Estimates, from a fitted model

# ML-estimated band-gap energy [electron volts]; ML-estimated thermal conductivity κ [W/(m K)]
La0.4Nd0.6N, 1.26, 2.72
Ga4Sb3P, 0.94, 7.9
CsHgSbS3, 2.30, 0.452
RbTl2TeS6, 1.97, 0.53
Cs2PtI2Br4 (Fm-3m), 1.52, 0.471
PCu6BrO5, 2.49, 1.13
Mg0.2Ca0.8Ti2O5 (magnesium calcium titanium oxide), 3.30, 3.32
KAuBr4O12, 2.81, 1.29
KAg5(PS4)2, 2.56, 0.296
V4GeSe2.4S5.6, 0.36, 1.98
Bi2PtO2 (bismuth platinum oxide), 0.55, 3.95
CuGa0.9Cr0.1O2, 2.72, 4.16
Ag2WS4 (silver tungsten sulfide), 2.11, 1.41
In2CoSe4 (indium cobalt selenide), 1.32, 2.17
Rb5Zn4Sn5H4S17N, 2.64, 0.82
K0.002InCu0.88Ag0.098Te2, 0.97, 2.56